None of the values below was calculated or measured; each is a machine-learned estimate of what the named method would yield. Some random noise has been added.

The ML-r2SCAN number for the dopant segregation energy of one Cr atom in an interstitial position at the interface of Nb2Se on Si(001) (remark: an idealized interface) is -1.4 eV.
ML-r2SCAN | Li(110)/B-ended TiB2(0001) (aluminium diboride structure) with B at 8.8 atoms per nm² between film and substrate (remark: not checked against measurements) | relaxed adhesion energy (work per area to split the interface, minimized over which surface keeps the impurity) | about 3.0 J/m2
The value we adopt for the ML-HSE06 neutral complex binding energy of a complex of Mn substituting for Te and an adsorbed Al atom at nearest-neighbour separation in monolayer MoTe2 is 2.9 eV.
Within the ML-HSE06 approximation, the pairing energy (isolated neutral defects minus neutral pair, positive if bound) for Zr at a site normally held by Ge with vanadium on the Si sublattice as its nearest neighbour in SiGe takes the value 2.2 eV.
Modelling an interface holding Mg at 8.6 atoms per nm² between RuAl(110) and MoB2(10-14) (rhombohedral MoB2 structure) (remark: not checked against measurements) with ML-r2SCAN, one finds that the relaxed separation energy per unit area is 2.0 J/m².
For bulk hexagonal BN with substitutional H on the N site sitting right next to Cu on the B sublattice, the association energy (energy released on pairing, with all species neutral) at the ML-HSE06 level of theory is 5.63 eV.
